README: all listed values are machine-learned estimates of what the stated method would give and should not be cited as calculations or measurements. Some random noise has been added.

Our ML-predicted HSE06 estimate of the binding energy of the added interstitial for one N atom in an interstitial position added to a vacancy decorated with four Te on adjacent substitutional sites in Si (remark: all defects neutral) is 1.3 eV.
Next is the Mg_Si substitutional defect as a nearest neighbour of Se at a site normally held by Ge in SiGe (F-43m), where ML-predicted HSE06 puts the binding energy (cost of moving the two defects far apart, all species neutral) at 2.63 eV.
Checked the ML-predicted HSE06 interstitial trapping energy for a single W interstitial trapped by the vacancy-centred AlV cluster in germanium (remark: all defects neutral) and got 2.6 eV.
Result for an extra Ag atom between lattice sites added to a vacancy decorated with two S on adjacent substitutional sites in Si, ML-predicted HSE06 level, neutral-interstitial binding energy: about 3.5 eV.
For the complex formed when the Al interstitial joins the vacancy-centred Bi2V cluster in germanium, the ML-predicted HSE06 capture energy (drop in energy on adding one neutral interstitial to the neutral cluster) is 3.5 eV.
Method: ML-predicted HSE06; property: defect-pair binding energy (all species neutral, positive for attraction); structure: one C atom in place of a host Ge atom and Mn on the Ge sublattice in adjacent positions in the Ge (Fd-3m) lattice; value: about 0.7 eV.
In ML-predicted HSE06, the neutral complex binding energy associated with the nearest-neighbour pair of an interstitial Pd atom and In on the Si sublattice in SiGe (F-43m) is about 1.3 eV.
ML-predicted HSE06 | Li at a site normally held by Si adjacent to the Hf interstitial in SiGe, ordered as zinc blende (the real alloy is random) (remark: all defects neutral) | pairwise binding energy | 2.60 eV
The short answer is that the ML-predicted HSE06 interstitial-to-cluster binding energy for a single Cu interstitial trapped by the Be3V cluster in silicon (remark: all defects neutral) is 1.9 eV.
The ML-predicted HSE06 data give the trapping energy (energy released when the neutral cluster binds one more neutral interstitial) for an extra vanadium atom between lattice sites added to a vacancy whose nearest neighbours include one S in Si (Fd-3m) as 2.65 eV.
Applied to a single Ga4V defect in germanium with an interstitial Ag atom attached, ML-predicted HSE06 gives the interstitial binding energy (relative to the existing neutral cluster and a distant neutral interstitial, positive if bound) as 3.1 eV.
The ML-predicted HSE06 total binding energy (neutral cluster relative to all its separate neutral parts, positive if bound) for the vacancy-centred TeIn3V cluster in silicon is 7.9 eV.
Method: ML-predicted HSE06; property: neutral-interstitial binding energy; structure: the complex formed when one Cu atom in an interstitial position joins the vacancy-dopant cluster In4V in Ge (Fd-3m); value: 1.70 eV.
What does ML-predicted HSE06 give for the neutral binding energy (referenced to the two isolated neutral defects, positive if pairing is favoured) of the 1NN complex of an interstitial N atom with a single Sb atom replacing Ge in SiGe, ordered as zinc blende (the real alloy is random)? 0.92 eV.
The ML-predicted HSE06 number for the interstitial-to-cluster binding energy of the vacancy-dopant cluster Ge3V in Si (Fd-3m) after capturing the Zn_i defect (remark: all defects neutral) is 4.95 eV.
In the ML-predicted HSE06 description of an interstitial Zn atom as a nearest neighbour of the As-on-Ge substitution in germanium, the neutral-state binding energy is 0.5 eV.
